Estimates, from a fitted model

compound | ML-estimated band gap E_g [eV]
HgAg₂F₄ | 3.05
CsRbN₂O₆ | 4.42
Mg₀.₀₁Hg₀.₉₉S | 1.75
Rb₂Cd₀.₇₂Ba₀.₂₈Se₂O₆ (R3̄m) | 4.72
Ho₂NiSe₄ | 0.79
Cs₂AgBiBr₃.₂₂I₂.₇₈ | 2.08
W₂YRbO₈ | 4.26
GaAsTe | 0.96
GaP0.25Sb0.75 | 0.94
Cd₀.₉₂₆In₀.₀₅₂₈Al₀.₀₁₃₂Te₁.₀₀₈ | 1.52
Tl2Ge(AsSe3)2 | 1.32
Hf₀.₇₅Sc₀.₂₅NiSn | 0.44
Ca0.3Sr1.7TiO3F2 | 3.43
SiSe₁.₅Mo₀.₅O₆ | 3.22
Zr₀.₀₁Hf₀.₉₉O₂ | 5.70
Cs₂ZrBr₅.₈O₀.₂ | 3.36